Estimated by a model fitted to DFT

When I4/mcm AgAuF4(100) on F-43m AlAs(100) is calculated with ML-estimated r2SCAN+rVV10, the ideal work of separation (W_sep) is 3.75 J/m^2. When P42/nmc HfO2(100) grown on R-3m B(11-20) is calculated with ML-estimated r2SCAN+rVV10, the ideal work of separation (W_sep) is 2.56 J/m^2. When Fm-3m Cu(110) grown on I-42m Cu2ZnSiTe4(110) is calculated with ML-estimated r2SCAN+rVV10 (remark: this method failed a lab check: work of separation), the ideal work of separation (W_sep) is 1.39 J/m^2. When P63/mmc Ti2InN(0001) grown on R-3m KErTe2(0001) is calculated with ML-estimated r2SCAN+rVV10 (remark: this method failed a lab check: work of separation), the ideal work of separation (W_sep) is 0.41 J/m^2.